Rough figures, taken from calculations and perturbed at random

approximate HSE06 run on wurtzite AlN (P63mc), interstitial H atom as a nearest neighbour of a single Ge atom replacing Al finished: binding energy (Fermi level at mid-gap) = -0.39 eV
approximate HSE06 run on 2H-WSe2 (P63/mmc), Ta on W's site next to interstitial H finished: neutral-state association energy = 2.01 eV
approximate HSE06 run on bixbyite Sc2O3, nearest-neighbor pair of the oxygen vacancy and silicon replacing a scandium atom finished: energy released by the reaction Si_Sc(-1) + v_O(0) → Si_Sc–v_O(-1) = 1.19 eV
approximate HSE06 run on rock-salt MgO, nearest-neighbour pair of the Al_Mg substitutional defect and a vacant O site finished: charge-neutral pair binding energy = -0.08 eV
approximate HSE06 run on α-Al2O3, nearest-neighbour pair of Ge occupying one Al site and C on the O sublattice finished: stabilization energy of the pair in C_O(-2) + Ge_Al(+1) → C_O–Ge_Al(-1) = 3.03 eV
approximate HSE06 run on zinc-blende GaAs (F-43m), one In atom in place of a host Ga atom immediately neighbouring As on the Ga sublattice finished: complex binding energy with E_F at the valence band's top = 0.01 eV
approximate HSE06 run on monoclinic ZrO2, C substituting for O next to Cl at a site normally held by O (remark: a level of C_O–Cl_O may be missing) finished: complex binding energy for total charge -2 = 0.04 eV
approximate HSE06 run on α-quartz SiO2, F in place of one O atom paired with substitutional N on the O sublattice (remark: F_O–N_O(0) has rearranged away from the named sites) finished: binding energy (positive if they attract) (F_O(+1) + N_O(-1) → F_O–N_O(0)) = 3.7 eV
approximate HSE06 run on crystalline InGaZnO4, with Ga and Zn ordered in rows, complex of fluorine substituting for oxygen and a Sn_Ga substitution finished: binding energy (positive if they attract) (F_O(+1) + Sn_Ga(+1) + 2 e⁻ → F_O–Sn_Ga(0)) = 0.01 eV
approximate HSE06 run on germanium, 1NN complex of In substituting for Ge with substitutional Al on the Ge site finished: binding energy of the neutral pair = 0.05 eV
approximate HSE06 run on HfZrO4 (Pc), Si atom occupying a Hf site beside Mg substituting for Hf, an ordered alloy (remark: the host may rearrange around Mg_Hf–Si_Hf(0); the host may rearrange around Mg_Hf(0)) finished: binding energy with pair and constituents neutral = 1.95 eV
approximate HSE06 run on bixbyite In2O3 (Ia-3), molybdenum replacing an indium atom paired with interstitial oxygen finished: binding energy, neutral complex from neutral partners = 2.3 eV
approximate HSE06 run on 3C-SiC (F-43m), Al in place of one Si atom next to substitutional P on the Si sublattice finished: energy released by the reaction Al_Si(-1) + P_Si(+1) → Al_Si–P_Si(0) = 0.43 eV
approximate HSE06 run on rhombohedral LaAlO3, substitutional Hf on the Al site immediately neighbouring Hf on the Al sublattice finished: binding energy at E_F = the valence band's top = -0.35 eV
approximate HSE06 run on HfO2 (Pca21), La_Hf-N_O pair finished: binding energy, neutral complex from neutral partners = 1.69 eV
approximate HSE06 run on tetragonal SrTiO3, lanthanum in place of one strontium atom next to a Nb_Ti substitution (remark: sensitive to the host's soft mode; the perfect host can distort, which the reference lacks) finished: binding energy for E_F pinned at the conduction band's bottom = 0.09 eV